1. Zr3Nb3Zn2CN (space group P3m1, trigonal): ML-DFT (r2SCAN) formation energy -0.69 eV atom⁻¹
2. amorphous zinc zirconium titanium hafnium oxide (Zr/(Zn+Zr+Ti+Hf) = 0.29, Ti/(Zn+Zr+Ti+Hf) = 0.2, Hf/(Zn+Zr+Ti+Hf) = 0.1): ML-DFT (r2SCAN) (remark: a learned potential made the glass) ε(0) 20.9
3. SmPtGeBr7 (space group C2/m): ML-r2SCAN+rVV10 average electron effective mass 1.07 m0
4. BaZrO3–KNbO3 heterointerface, (001) orientation, at the in-plane lattice constant of BaZr0.5Sn0.5O3: an ML model of a dielectric-dependent hybrid + SOC (remark: this method failed a lab check) conduction band discontinuity ΔE_c (positive if higher in KNbO3) -2.06 eV